Surrogate-model predictions

{"compound": "InTe (100)/TaC (100) junction", "method": "estimated r2SCAN+rVV10", "separation work [J/m^2]": 1.27}
{"compound": "Y₄C₅ (010)/ZrSi (001) junction", "method": "estimated r2SCAN+rVV10", "separation work [J/m^2]": 2.65}
{"compound": "SiSe₂ (010)/AgAlSe₂ (101) junction", "method": "estimated r2SCAN+rVV10", "separation work [J/m^2]": 0.33}
{"compound": "fcc Co (111)/RuGa₂ (111) junction", "method": "estimated r2SCAN+rVV10", "remark": "this method failed a lab check: work of separation", "separation work [J/m^2]": 2.81}
{"compound": "P4/mmm TaRu(101) on Pa-3 PdSb2(110)", "method": "estimated r2SCAN+rVV10", "separation work [J/m^2]": 2.82}
{"compound": "P-3m1 CaMg2Sb2(0001) on P63mc BeO(0001)A", "method": "estimated r2SCAN+rVV10", "separation work [J/m^2]": 1.45}
{"compound": "TiRe (111)/TiN (100) junction", "method": "estimated r2SCAN+rVV10", "separation work [J/m^2]": 3.13}
{"compound": "interface between Be (0001) and MgTiO₃ (101̄4)", "method": "estimated r2SCAN+rVV10", "remark": "this method failed a lab check: a work of adhesion's change between two substrates", "ideal work of separation (W_sep) [J/m^2]": 1.07}